# Machine-learning estimates for possibly hypothetical materials (not calculations)

| Crystal | Space group | System | Functional | Remark | Result |
|---|---|---|---|---|---|
| HfMo$_{15}$C$_{8}$ | P1 | - | ML-DFT (r2SCAN) | without LO-TO splitting | maximum zone-center phonon frequency (no LO-TO splitting) 670 1/cm |
| TiTaGe | C2/m | (20$\bar{1}$) surface | ML-DFT (r2SCAN) | - | E$_{surf}$ 2.12 J m-2 |
| Mg2InPb4 | I4/mmm | (301) surface | ML-DFT (r2SCAN) | - | vacuum work function 3.84 eV |
| Fm-3m ThGe(100) on P-3m1 CaZn2P2(0001) | - | - | ML-r2SCAN+rVV10 with HSE06 band edges | this method failed a lab check | n-type barrier height 0.99 eV |